Surrogate-model predictions for known or invented materials.

When Im-3m Ra(110) on R-3c NaNO3(10-11), fit 2 is calculated with ML-r²SCAN+rVV10 (remark: this method failed a lab check), the work per unit area to separate the interface into two free surfaces is 2.41 J m⁻². When the face-centered cubic Al(100)/cuprite Cu2O(110) interface is calculated with ML-r²SCAN+rVV10 (remark: this method failed a lab check), the work per unit area to separate the interface into two free surfaces is 2.49 J m⁻².